Estimates for ideal, clean interfaces

I-42d CuGaSe2(110) on F-43m SiGe(110) was studied in ML-estimated r²SCAN+rVV10, where its work of interfacial separation equals 1.86 J m⁻².